Surrogate-model predictions

formula, theory, remark, result
orthorhombic LaRh (001) on top of hexagonal Sr (0001), ML-estimated r²SCAN+rVV10, -, separation work 1.41 J/m²
cubic Mg2Si (110) on top of orthorhombic La3TaO7 (001), ML-estimated r²SCAN+rVV10, -, separation work 1.11 J/m²
Li(110) on RuB2(110) (ruthenium diboride structure), ML-estimated r²SCAN+rVV10, "this method has passed no lab check, and failed one on pairs that react", ideal work of separation (W_sep) 2.72 J/m²
monoclinic MoTe2 (001) on top of hexagonal Tm (10-11), ML-estimated r²SCAN+rVV10, -, separation work 2.25 J/m²
hexagonal MgB2 (10-11) on top of cubic TaRuSb (110), ML-estimated r²SCAN+rVV10, this method failed a lab check: work of separation, separation work 2.67 J/m²
Pm-3m PdCu3(100) on I4/m Hf5Te4(100), ML-estimated r²SCAN+rVV10, -, separation work 1.66 J/m²
rhombohedral BaTiF6 (11-20) on top of trigonal MgI2 (0001), ML-estimated r²SCAN+rVV10, -, separation work 0.17 J/m²
tetragonal BaMoO4 (101) on top of rhombohedral KYS2 (0001), ML-estimated r²SCAN+rVV10, -, separation work 0.9 J/m²
MgB-terminated MgB2 (10−14) (aluminium diboride type) covered by Ni (001), ML-estimated r²SCAN+rVV10, "this method has passed no lab check, and failed one on pairs that react", ideal work of separation (W_sep) 3.67 J/m²
P-3m1 Li2CeP2(0001) on P-3m1 SrMg2Sb2(0001), ML-estimated r²SCAN+rVV10, -, separation work 0.64 J/m²
tetragonal BaHCl (001) on top of cubic InP (100), ML-estimated r²SCAN+rVV10, -, separation work 0.52 J/m²
tetragonal MoSi2 (101) on top of cubic Li2O (111), ML-estimated r²SCAN+rVV10, this method failed a lab check: work of separation, separation work 0.92 J/m²
Ti-terminated Ti2GaC (0001) (211 MAX type) covered by Au (111), ML-estimated r²SCAN+rVV10, "this method has passed no lab check, and failed one on pairs that react", ideal work of separation (W_sep) 4.23 J/m²
hexagonal Re (0001) on top of cubic ScPt3 (111), ML-estimated r²SCAN+rVV10, -, separation work 5.11 J/m²
orthorhombic ZrO2 (100) on top of cubic Bi4Ge3O12 (110), ML-estimated r²SCAN+rVV10, -, separation work 1.31 J/m²
cubic Rb2PtCl6 (100) on top of rhombohedral Sr2NI (0001), ML-estimated r²SCAN+rVV10, -, separation work 0.3 J/m²
Al(111) on Ta-ended TaB2(0001) (aluminium diboride structure), ML-estimated r²SCAN+rVV10, "this method has passed no lab check, and failed one on pairs that react", ideal work of separation (W_sep) 4.1 J/m²
tetragonal FePt (101) on top of orthorhombic Mg2PN3 (100), ML-estimated r²SCAN+rVV10, this method failed a lab check: work of separation, separation work 1.29 J/m²
P6/mmm AlB2(0001) on Fm-3m Pb(100), ML-estimated r²SCAN+rVV10, -, separation work 1.05 J/m²
hexagonal Pm (0001) on top of orthorhombic Ag3PS4 (010), ML-estimated r²SCAN+rVV10, this method failed a lab check: work of separation, separation work 2.74 J/m²
monoclinic TiO (001) on top of tetragonal PdHg (101), ML-estimated r²SCAN+rVV10, -, separation work 2.11 J/m²
monoclinic Ni3Sn4 (001) on top of cubic ThRh3 (111), ML-estimated r²SCAN+rVV10, -, separation work 2.97 J/m²
tetragonal YSi2 (001) on top of tetragonal TaO2 (110), ML-estimated r²SCAN+rVV10, -, separation work 1.29 J/m²
hexagonal MoP (10-10) on top of rhombohedral RbHoSe2 (0001), ML-estimated r²SCAN+rVV10, this method failed a lab check: work of separation, separation work 0.37 J/m²